ML estimates for materials that may not exist (not simulated directly):

ML-DFT (r2SCAN) predicts that platinum gallium telluride (Pt3Ga2Te2) (R-3m) has a lowest plasma frequency ω_p of 2.96 eV.
ML-DFT (r2SCAN) predicts that Ca15In6AgAu (Pmn21) has a lowest plasma frequency ω_p of 1.14 eV.
ML-DFT (r2SCAN) predicts that the Ti-Ir-Au compound Ti2Ir2Au (P4/mbm) has a lowest plasma frequency ω_p of 3.59 eV.
ML-DFT (r2SCAN) predicts that Rh3GeGa (C2/c) has a lowest plasma frequency ω_p of 2.93 eV.
ML-DFT (r2SCAN) gives the Pt-Co compound PtCo (Pmma) a lowest plasma frequency ω_p of 5.53 eV.
ML-r²SCAN+rVV10 gives the Ni-In-Ga compound Ni3InGa8 (R-3) a lowest plasma frequency ω_p of 4.47 eV.
ML-DFT (r2SCAN) predicts that the In-Cu-Pd-Au compound InCuPdAu (P4/mmm) has a lowest plasma frequency ω_p of 7.25 eV.
ML-DFT (r2SCAN) predicts that the Hf-Cr-Pt compound Hf2CrPt9 (P4/mmm) has a lowest plasma frequency ω_p of 2.81 eV.
ML-DFT (r2SCAN) predicts that the Sr-Hf-Pt compound Sr4Hf3Pt2 (C2/m) has a lowest plasma frequency ω_p of 1.29 eV.
ML-DFT (r2SCAN) predicts that Ba3Al3Ga (C2/m) has a lowest plasma frequency ω_p of 1.24 eV.
ML-DFT (r2SCAN) predicts that the Zr-Ti-Ni compound ZrTiNi6 (P6_3/mmc) has a lowest plasma frequency ω_p of 2.11 eV.
ML-DFT (r2SCAN) gives the Hf-Ti-Bi compound HfTi3Bi (C2/m) a lowest plasma frequency ω_p of 1.19 eV.
ML-DFT (r2SCAN) predicts that Th2Ge9Pt12 (P-3) has a lowest plasma frequency ω_p of 2.12 eV.
ML-DFT (r2SCAN) predicts that the Sc-Pt-Au compound ScPtAu3 (Amm2) has a lowest plasma frequency ω_p of 4.08 eV.
ML-DFT (r2SCAN) gives Rh3Pd3SnGa2La3 (R-3m) a lowest plasma frequency ω_p of 2.59 eV.
ML-DFT (r2SCAN) predicts that barium copper gold phosphide (BaCu5AuP2) (P4/mmm) has a lowest plasma frequency ω_p of 3.46 eV.